Estimates, from a fitted model

ML-estimated heat conductivity [W/(m K)]
Ba3GaSb3 = 0.86
Cd0.94Hg0.06Br2 = 1.06
AgCr0.5Si1.5S4 (Fd-3m) = 0.96
ZnCuPF = 12.0
HO4SmTi = 1.86
InAs0.07Sb0.93 = 6.9
Zr1.12Ir0.98Sb0.864As0.036 = 7.4
Sm2Ge2O7 = 2.56